Approximate values from a learned model for real and hypothetical materials (not first-principles results)

Within ML-r2SCAN, Li23Ta2At6N9 [Cc, no. 9] is found to have a high-frequency dielectric constant of 4.47.
potassium hexahydroxostannate [Pnma, no. 62] was studied in ML-HSE06, where its high-frequency dielectric constant equals 2.48.
Within ML-r2SCAN, Ba2MoS3F4 [Cc, no. 9] is found to have a high-frequency dielectric constant of 4.25.
Within ML-r2SCAN+rVV10 and PBEsol+U, Mn2AlCd2GaTe7 [I-4, no. 82] is found to have a high-frequency dielectric constant of 8.5.
Within ML-HSE06, KOH·H2O [Cmc21, no. 36] is found to have a high-frequency dielectric constant of 2.17.
Ba4Al6O12Te [I-43m] was studied in ML-HSE06, where its high-frequency dielectric constant equals 3.07.
Ag6TaVSe8 [P21, no. 4] was studied in ML-HSE06, where its high-frequency dielectric constant equals 5.71.
Cs2Na2AlCuTe4 [I222, no. 23] was studied in ML-r2SCAN, where its high-frequency dielectric constant equals 4.83.
Within ML-r2SCAN, Sr2Li2TeSeF2 [P4mm, no. 99] is found to have a high-frequency dielectric constant of 4.10.
CaSn2Se3 [P-3m1, no. 164] was studied in ML-HSE06, on the structure from r2SCAN+rVV10, where its high-frequency dielectric constant (HSE06) equals 12.8.
BiAsO4 [P21/m] was studied in ML-HSE06, where its high-frequency dielectric constant equals 3.96.
In2CrF5 [C2/m, no. 12] was studied in ML-HSE06, where its high-frequency dielectric constant equals 3.83.
CeTh3O8 [R-3m] was studied in ML-r2SCAN, where its high-frequency dielectric constant equals 5.19.
CuZnSbSe3 [Cm, no. 8] was studied in ML-r2SCAN, where its high-frequency dielectric constant equals 11.9.
Within ML-HSE06, Cd4Zn3F14 [P-62m, no. 189] is found to have a high-frequency dielectric constant of 2.49.
Within ML-HSE06, SbAsO3 [R3m] is found to have a high-frequency dielectric constant of 3.65.
Within ML-r2SCAN, YAg2F5 [Pnma, no. 62] is found to have an electronic contribution to the dielectric constant from r2SCAN of 2.92.
Within ML-r2SCAN, cooperite (platinum monosulfide) is found to have an electronic contribution to the dielectric constant from r2SCAN of 12.5.
Within ML-HSE06, Ba3CaCu2O6 [Cm] is found to have a high-frequency dielectric constant of 4.34.
Tl3CrF6 [R-3m, no. 166] was studied in ML-r2SCAN+U and HSE06, where its high-frequency dielectric constant equals 3.19.
caesium fluoride [Fm-3m, no. 225] was studied in ML-r2SCAN, where its electronic contribution to the dielectric constant from r2SCAN equals 2.30.
Within ML-r2SCAN, Al2NP [I-42d, no. 122] is found to have a high-frequency dielectric constant of 6.35.
Within ML-HSE06, Sc(SnF4)2 [C2/c] is found to have a high-frequency dielectric constant of 2.67.
Within ML-HSE06, K3HfTaSi3O12 [Cc, no. 9] is found to have a high-frequency dielectric constant of 2.84.
Within ML-HSE06, La2CaO4 [P42/ncm] is found to have a high-frequency dielectric constant of 3.68.
K2AuGaS4 [P21/m, no. 11] was studied in ML-r2SCAN and r2SCAN+rVV10, where its high-frequency dielectric constant equals 4.87.
Sr3CrN4 [Pnma] was studied in ML-r2SCAN, where its electronic contribution to the dielectric constant from r2SCAN equals 5.63.
B2CoSnO6 [P21/c] was studied in ML-r2SCAN+U and PBEsol+U, where its high-frequency dielectric constant equals 3.80.
Within ML-r2SCAN, magnesium orthogermanate [Fddd, no. 70] is found to have a high-frequency dielectric constant of 3.03.
Within ML-HSE06, MgSb2F8 [C2/m, no. 12] is found to have a high-frequency dielectric constant of 2.54.
Within ML-r2SCAN, Ta6GaAg3O18 [Ia-3, no. 206] is found to have a high-frequency dielectric constant of 5.72.
La2GeTe4 [Cc, no. 9] was studied in ML-HSE06, where its high-frequency dielectric constant equals 11.8.